# Approximate values from a learned model for possibly hypothetical materials (not first-principles results)

According to ML-r2SCAN+U, monoclinic In₇NiSn₇Bi₂O₂₆ (C2/c) has a magnetization M of 0.006 μB/atom. According to ML-r2SCAN+rVV10, monoclinic ScS₂ (C2/c) has a magnetization M of 0.000 μB/atom.